README: all listed values are machine-learned estimates of what the stated method would give and should not be cited as calculations or measurements. Some random noise has been added.

We consider the Si-on-Ge substitution in the interfacial region of Pd/Ge(001) (remark: an idealized interface), for which the estimated r²SCAN segregation energy (minimum dopant energy over interface sites minus its energy within the semiconductor) is -0.2 eV.
The value we adopt for the estimated r2SCAN+rVV10 relaxed separation work of Bi(0001) deposited over 6.5 B atoms per square nanometre on Ti-terminated Ti<sub>2</sub>AlN(0001) (211 MAX type) (remark: this method has passed no lab check, and failed one on pairs that react) is about 1.6 J m-2.
Our estimated r2SCAN+rVV10 estimate of the relaxed separation work (lower of the values for leaving the impurity on the film or on the substrate) for Mg(0001) on Mo<sub>2</sub>C(111) (ζ-Fe2N type) with C at an areal density of 13.3 nm^-2 trapped beneath the film (remark: this method has passed no lab check, and failed one on pairs that react) is about 2.5 J m-2.
Our estimated r²SCAN estimate of the relaxed adhesion energy (work per area to split the interface, minimized over which surface keeps the impurity) for the Ta(110)/Sc<sub>2</sub>O<sub>3</sub>(110) (bixbyite type) interface after the addition of 1.3e15 Zr atoms per square centimetre (remark: not checked against measurements) is 1.5 J m-2.
The binding energy of the complex (neutral pair from neutral constituents, positive if bound) obtained with estimated HSE06 for a Sb atom occupying a Si lattice site adjacent to a Hf interstitial defect (Sb$_{\mathrm{Si}}$–Hf$_{\mathrm{i}}$) in zincblende GeSi (modeled as an ordered alloy) is 0.1 eV.
For a single B atom replacing Si at an interface site in the ZrIr<sub>3</sub>/SiGe(001) stack (remark: an idealized interface), the estimated r²SCAN energy of segregation (dopant at the optimal interface site minus dopant in the semiconductor) is -0.9 eV.
Q: What is the estimated r²SCAN interfacial segregation energy (energy at the preferred interface site, taking the semiconductor interior as zero) for the V<sub>3</sub>Pd/Si(110) interface with interstitial Mo (remark: an idealized interface)? A: about -3.1 eV.
The work of separation after relaxation obtained with estimated r2SCAN+rVV10 for the Rh(001)-on-In<sub>2</sub>O<sub>3</sub>(110) (bixbyite structure) interface carrying 9.6e14 atoms/cm² of N (remark: this method failed a lab check: a work of adhesion's change between two substrates) is 0.95 J m-2.
The entry for germanium containing a single N interstitial attached to a vacancy whose nearest neighbours include three P (remark: all defects neutral) records the estimated HSE06 interstitial trapping energy as 2.3 eV.
The segregation energy (negative when the best interface site is more stable than a site inside the semiconductor) for an interstitial Ta atom at the interface between VGe<sub>2</sub> and Ge(110) (remark: an idealized interface), according to estimated r²SCAN, is -2.7 eV.
The predicted pair binding energy for neutral defects (positive = bound) for N at an interstitial site neighboring Ba incorporated on the Y sublattice in C-type yttria, using estimated HSE06, is about 1.1 eV.
Estimated HSE06 pair binding energy (neutral pair from neutral constituents, positive means attraction) for germanium-site tin paired with germanium-site yttrium in zincblende SiGe (#216, atomically ordered alloy): about 0.0 eV.
